Values estimated by a neural network (not calculations)

With ML-r²SCAN+U, we obtain for PbFe(TeO3)2 [No. 154] (300 K) a lattice thermal conductivity κ_l in the absence of isotopic disorder of 1.00 W/m-K. With ML-r²SCAN, we obtain for NdMoO4Br [P-1] an isotope-pure κ_ph at T = 300 K, averaged over directions (BTE, r2SCAN) of 1.18 W/m-K.